Estimates from a network trained on simulations (not calculations).

Calculations on a (001) slab of lithium zinc gold sulfide LiZn₂AuS₄ (space group I4̄2m, tetragonal) (from the bulk band edges) with ML-HSE06 yield an ionization potential of 6.2 eV.
Calculations on the (10-11) surface of CsAcO2 (space group R-3m) (from the bulk band edges) with ML-r²SCAN yield an ionization potential of 2.8 eV.
Calculations on a (100) slab of cobalt protactinium sulfide CoPa₂S₆ (space group P2₁/c, monoclinic) (from the bulk band edges) with ML-HSE06 yield an ionization potential of 6.1 eV.
Calculations on the (001) surface of Ag2Mo2O7 (space group P-1) (from the bulk band edges) with ML-HSE06 yield an ionization potential of 7.4 eV.
Calculations on BrIr₂Nd₃S₈(001) (space group C2/c, monoclinic) (from the bulk band edges) with ML-r²SCAN (remark: 4f levels left out) yield an ionization potential of 5.7 eV.
With ML-HSE06, we obtain for a (102) slab of sodium tin iodide NaSn₂I₅ (space group I4/mcm, tetragonal) (from the bulk band edges) an ionization potential of 6.2 eV.
With ML-HSE06, we obtain for CoMgOS(010) (space group Cmcm, orthorhombic) (from the bulk band edges) an ionization potential of 6.3 eV.
With ML-HSE06, we obtain for a (0001) slab of vanadium molybdenum oxide V₂Mo₂O₁₁ (space group R3̄m, rhombohedral) (from the bulk band edges) an ionization potential of 9.2 eV.
Calculations on InSbSe₅Si(11̄0) (space group P1̄, triclinic) (from the bulk band edges) with ML-r²SCAN yield an ionization potential of 5.8 eV.
Calculations on strontium orthophosphate(112̄) (space group P2₁/c, monoclinic) (from the bulk band edges) with ML-HSE06 yield an ionization potential of 7.4 eV.
Calculations on a (010) slab of mercury zinc sulfide HgZnS₂ (space group Pmc2₁, orthorhombic) (from the bulk band edges) with ML-r²SCAN yield an ionization potential of 6.0 eV.
Calculations on a (100) slab of nickel iron oxide Ni₃Fe₂O₆ (space group C2/m, monoclinic) (from the bulk band edges) with ML-r2SCAN+U yield an ionization potential of 5.5 eV.
With ML-r2SCAN+rVV10, we obtain for a (110) slab of bismuth gallium telluride Bi₃GaTe₆ (space group Cmc2₁, orthorhombic) (from the bulk band edges) an ionization potential of 5.1 eV.
Calculations on calcium hydride(101) (space group Pnma, orthorhombic) (from the bulk band edges) with ML-r²SCAN yield an ionization potential of 5.0 eV.
With ML-r2SCAN+U, we obtain for a (112) slab of magnesium manganese nickel oxide Mg₄Mn₃NiO₈ (space group P1̄, triclinic) (from the bulk band edges) an ionization potential of 4.0 eV.
Calculations on the (010) surface of Sr4Sn3O10 (space group Cmce) (from the bulk band edges) with ML-r²SCAN yield an ionization potential of 4.8 eV.
With ML-r²SCAN, we obtain for BaO₆SeSi₂(111) (space group Cmcm, orthorhombic) (from the bulk band edges) an ionization potential of 6.4 eV.
With ML-HSE06, we obtain for As₂Ca₃Mn₆P₄(011̄) (space group P1̄, triclinic) (from the bulk band edges) an ionization potential of 4.2 eV.
With ML-HSE06, we obtain for a (131) slab of rubidium yttrium uranium telluride Rb₂YUTe₄ (space group P2/m, monoclinic) (from the bulk band edges) an ionization potential of 3.7 eV.
With ML-HSE06, we obtain for the (001) surface of SiH2S (space group Amm2) (from the bulk band edges) an ionization potential of 6.6 eV.
Calculations on tungsten dinitride(101̄7) (space group P6₃/mmc, hexagonal) (from the bulk band edges) with ML-r²SCAN yield an ionization potential of 5.0 eV.
With ML-r²SCAN, we obtain for a (110) slab of sodium tantalum oxide Na₅TaO₅ (space group C2/m, monoclinic) (from the bulk band edges) an ionization potential of 4.1 eV.
With ML-r2SCAN+U, we obtain for ClO₄Sb₃(100) (space group P2/c, monoclinic) (from the bulk band edges) an ionization potential of 6.8 eV.
Calculations on CoO₆Pb₂Te(100) (space group Fm3̄m, cubic) (from the bulk band edges) with ML-r²SCAN yield an ionization potential of 5.4 eV.
Calculations on Br₄I₂PaSiSr₈Te₅(100) (space group C2/m, monoclinic) (from the bulk band edges) with ML-HSE06 yield an ionization potential of 3.8 eV.
With ML-HSE06, we obtain for a (001) slab of magnesium mercury cadmium selenide MgHg₂CdSe₄ (space group I4̄2m, tetragonal) (from the bulk band edges) an ionization potential of 6.0 eV.
With ML-HSE06, we obtain for tetragonal ADP(110) (from the bulk band edges) an ionization potential of 8.2 eV.
With ML-HSE06, we obtain for the (111) surface of NaPaTiO5 (space group C2/c) (from the bulk band edges) an ionization potential of 7.5 eV.
With ML-HSE06, we obtain for a (110) slab of calcium gallium vanadium oxide CaGa₂VO₆ (space group C2/c, monoclinic) (from the bulk band edges) an ionization potential of 6.8 eV.
Calculations on barium germanate(012) (space group P2₁/c, monoclinic) (from the bulk band edges) with ML-HSE06 yield an ionization potential of 7.1 eV.
Calculations on C₁₆Li₁₂NiO₁₂(102) (space group P1̄, triclinic) (from the bulk band edges) with ML-HSE06 yield an ionization potential of 5.3 eV.
With ML-r2SCAN+U, we obtain for nitrous anhydride(100) (space group C2/c, monoclinic) (from the bulk band edges) an ionization potential of 7.4 eV.